Surrogate-model predictions

orthorhombic Y3Ge5(011) on top of tetragonal CuGaS2(101)
functional: estimated r2SCAN+rVV10
remark: this method failed a lab check: work of separation
W_sep: 1.2 J/m^2

tetragonal Nb3Si2(100) on top of hexagonal Hf2S(10-10)
functional: estimated r2SCAN+rVV10
W_sep: 2.9 J/m^2

P63/mmc CuScO2(11-20) on Cmcm Sr3Sn2O7(100)
functional: estimated r2SCAN+rVV10
W_sep: 1.6 J/m^2

cubic TiRu(100) on top of β-Ba2TiO4(001)
functional: estimated r2SCAN+rVV10
remark: this method failed a lab check: work of separation
W_sep: 1.3 J/m^2

orthorhombic TiSi(001) on top of hexagonal Hf(10-10)
functional: estimated r2SCAN+rVV10
W_sep: 3.6 J/m^2

AuCu3-type TmIn3(111) on top of trigonal Ho2O2Se(0001)
functional: estimated r2SCAN+rVV10
remark: this method failed a lab check: work of separation
W_sep: 1.1 J/m^2

bcc Mo(110) on top of cubic LaCd(110)
functional: estimated r2SCAN+rVV10
W_sep: 2.9 J/m^2

Fm-3m Cu(111) on Fddd TiSi2(111)
functional: estimated r2SCAN+rVV10
W_sep: 2.6 J/m^2

CrB-type TaB(111) on top of orthorhombic IrGe(011)
functional: estimated r2SCAN+rVV10
W_sep: 3.7 J/m^2

cubic Nb3Ge(111) on top of rhombohedral YI3(0001)
functional: estimated r2SCAN+rVV10
remark: this method failed a lab check: work of separation
W_sep: 0.7 J/m^2

P6/mmm ScB2(0001) on Fm-3m InTe(110)
functional: estimated r2SCAN+rVV10
W_sep: 2.3 J/m^2

Cmcm ZrGe2(010) on F-43m CdS(100)
functional: estimated r2SCAN+rVV10
remark: this method failed a lab check: work of separation
W_sep: 1.8 J/m^2

P63/mmc Ti2AlC(0001) on P6/mmm ThIr5(11-21)
functional: estimated r2SCAN+rVV10
W_sep: 5.4 J/m^2

Hf(0001) on MgB-ended MgB2(10−14) (aluminium diboride structure)
functional: estimated r2SCAN+rVV10
remark: this method has passed no lab check, and failed one on pairs that react
W_sep: 3.7 J/m^2

hexagonal Sr(10-10) on top of tetragonal V5Si3(110)
functional: estimated r2SCAN+rVV10
W_sep: 2.1 J/m^2

R-3c Ga2O3(01-12) on Pm-3m SrMnO3(110)
functional: estimated r2SCAN+rVV10
W_sep: 1.6 J/m^2

P63/mmc Ta3AlC2(0001) on P63/mmc PtSb(10-10)
functional: estimated r2SCAN+rVV10
W_sep: 3.1 J/m^2

trigonal Ti2O(01-11) on top of orthorhombic SrRuO3(010)
functional: estimated r2SCAN+rVV10
W_sep: 4.9 J/m^2

hexagonal Zr5Si3(10-10) on top of hexagonal Mo2GaC(0001)
functional: estimated r2SCAN+rVV10
W_sep: 5 J/m^2

Fm-3m ScN(100) on Fm-3m AgBr(100)
functional: estimated r2SCAN+rVV10
W_sep: 0.6 J/m^2

cementite-type Cr3C(011) on top of hexagonal Re(10-10)
functional: estimated r2SCAN+rVV10
W_sep: 6.1 J/m^2

α-Pt2Si(112) on top of cubic MgAl2O4(110)
functional: estimated r2SCAN+rVV10
remark: this method failed a lab check: work of separation
W_sep: 1.2 J/m^2

CrB-type TaB(111) on top of antifluorite Li2O(111)
functional: estimated r2SCAN+rVV10
remark: this method failed a lab check: work of separation
W_sep: 1.3 J/m^2

orthorhombic MgSiN2(100) on top of tetragonal Ca2ZnN2(110)
functional: estimated r2SCAN+rVV10
W_sep: 1.2 J/m^2